Estimated by a model fitted to DFT

## SiC (F-43m), N atom at an interstitial site carrying total charge +3, 3C
ML-predicted r2SCAN results
kinetic barrier to long-range diffusion: 2.82 eV